Estimated by a model fitted to DFT

Task: estimate the ML-estimated r2SCAN+rVV10 result for hexagonal BaAg5 (0001) deposited on L10 NbIr (101).
Answer: ideal work of separation 2.61 J/m²

Q: What does ML-estimated r2SCAN+rVV10 give for L12 NbRh3 (111) deposited on rhombohedral Sr3P2O8 (0001) (remark: this method failed a lab check: work of separation)?
A: The ideal work of separation is 0.94 J/m².

Task: estimate the ML-estimated r2SCAN+rVV10 result for rhombohedral diyttrium carbide (10-14) deposited on orthorhombic silicon diselenide (010) (remark: this method failed a lab check: work of separation).
Answer: ideal work of separation 2.07 J/m²

Q: What does ML-estimated r2SCAN+rVV10 give for cubic Ir3Ge7 (100) deposited on cubic rubidium fluoride (100) (remark: this method failed a lab check: work of separation)?
A: The ideal work of separation is 0.46 J/m².

Q: What does ML-estimated r2SCAN+rVV10 give for Fm-3m TaC(100) on P6322 SrTa4O11(10-12) (remark: this method failed a lab check: work of separation)?
A: The ideal work of separation is 1.25 J/m².

Task: estimate the ML-estimated r2SCAN+rVV10 result for orthorhombic Ir2Si (010) deposited on β-Ba2TiO4 (10-1) (remark: this method failed a lab check: work of separation).
Answer: ideal work of separation 1.22 J/m²

Task: estimate the ML-estimated r2SCAN+rVV10 result for R-3m PtTe(0001) on I4/mmm Cs2HgO2(101) (remark: this method failed a lab check: work of separation).
Answer: ideal work of separation 0.29 J/m²

Q: What does ML-estimated r2SCAN+rVV10 give for I4/mmm TiH2(101) on R-3m CuInO2(11-20) (remark: this method failed a lab check: work of separation)?
A: The ideal work of separation is 1.81 J/m².

Q: What does ML-estimated r2SCAN+rVV10 give for Ni(001) on Mo-ended Mo3Si(001) (A15 structure) (remark: this method has passed no lab check, and failed one on pairs that react)?
A: The ideal work of separation is 4.14 J/m².

Q: What does ML-estimated r2SCAN+rVV10 give for α-MoB (001) deposited on monoclinic Pt6Si5 (001)?
A: The ideal work of separation is 3.57 J/m².

Q: What does ML-estimated r2SCAN+rVV10 give for B2 HoRh (111) deposited on rhombohedral HgIn (10-14)?
A: The ideal work of separation is 2.57 J/m².

Q: What does ML-estimated r2SCAN+rVV10 give for orthorhombic nickel monosilicide (001) deposited on trigonal tantalum hemicarbide (01-11)?
A: The ideal work of separation is 3.75 J/m².

Task: estimate the ML-estimated r2SCAN+rVV10 result for hexagonal SrAg5 (11-21) deposited on rhombohedral PdCoO2 (0001).
Answer: ideal work of separation 2.98 J/m²

Q: What does ML-estimated r2SCAN+rVV10 give for P63/mmc TaS2(0001) on P63mc ZnO(0001)A (remark: this method failed a lab check: work of separation)?
A: The ideal work of separation is 1.26 J/m².

Q: What does ML-estimated r2SCAN+rVV10 give for NaTl-type LiGa (111) deposited on trigonal CaMg2As2 (0001) (remark: this method failed a lab check: work of separation)?
A: The ideal work of separation is 1.24 J/m².

Q: What does ML-estimated r2SCAN+rVV10 give for L12 VIr3 (111) deposited on hcp lutetium (0001)?
A: The ideal work of separation is 4.58 J/m².

Q: What does ML-estimated r2SCAN+rVV10 give for cubic bismuth orthosilicate (100) deposited on rock-salt sodium iodide (100)?
A: The ideal work of separation is 0.38 J/m².

Task: estimate the ML-estimated r2SCAN+rVV10 result for rhombohedral Pt2Te3 (0001) deposited on orthorhombic silver copper sulfide (001) (remark: this method failed a lab check: work of separation).
Answer: ideal work of separation 0.58 J/m²

Task: estimate the ML-estimated r2SCAN+rVV10 result for hexagonal molybdenum monocarbide (10-10) deposited on chalcopyrite silver gallium telluride (103) (remark: this method failed a lab check: work of separation).
Answer: ideal work of separation 1.36 J/m²

Q: What does ML-estimated r2SCAN+rVV10 give for Pm-3m ThTe(111) on P4/mmm FePt(101)?
A: The ideal work of separation is 3.08 J/m².

Q: What does ML-estimated r2SCAN+rVV10 give for cubic cobalt monosilicide (111) deposited on monoclinic niobium ditelluride (20-1)?
A: The ideal work of separation is 2 J/m².

Task: estimate the ML-estimated r2SCAN+rVV10 result for cubic silicon (100) deposited on orthorhombic zinc germanium nitride (100).
Answer: ideal work of separation 2.51 J/m²

Task: estimate the ML-estimated r2SCAN+rVV10 result for tetragonal chromium dioxide (101) deposited on fcc gold (111).
Answer: ideal work of separation 1.16 J/m²

Task: estimate the ML-estimated r2SCAN+rVV10 result for Fd-3m Ti2C(100) on Fm-3m HoS(100).
Answer: ideal work of separation 1.83 J/m²

Q: What does ML-estimated r2SCAN+rVV10 give for Pm-3m LaCd(110) on F-43m TiPtSn(110) (remark: this method failed a lab check: work of separation)?
A: The ideal work of separation is 2.46 J/m².

Q: What does ML-estimated r2SCAN+rVV10 give for tetragonal BaNb7O9 (001) deposited on D03 triiron aluminide (100)?
A: The ideal work of separation is 2.81 J/m².

Task: estimate the ML-estimated r2SCAN+rVV10 result for α-Pt2Si (100) deposited on orthorhombic silicon diselenide (010) (remark: this method failed a lab check: work of separation).
Answer: ideal work of separation 0.57 J/m²

Q: What does ML-estimated r2SCAN+rVV10 give for I4/mmm SnF4(001) on Pbca PdSe2(001)?
A: The ideal work of separation is 0.26 J/m².

Task: estimate the ML-estimated r2SCAN+rVV10 result for Cmcm Pd3S(001) on R-3m KBiS2(11-20) (remark: this method failed a lab check: work of separation).
Answer: ideal work of separation 1.22 J/m²

Task: estimate the ML-estimated r2SCAN+rVV10 result for zinc-blende zinc telluride (110) deposited on orthorhombic ruthenium diphosphide (101).
Answer: ideal work of separation 0.95 J/m²

Q: What does ML-estimated r2SCAN+rVV10 give for cubic rubidium bromide (110) deposited on cubic silver oxide (110)?
A: The ideal work of separation is 0.88 J/m².

Task: estimate the ML-estimated r2SCAN+rVV10 result for P21/c Co2Al9(001) on Imma BaAg2(112).
Answer: ideal work of separation 1.87 J/m²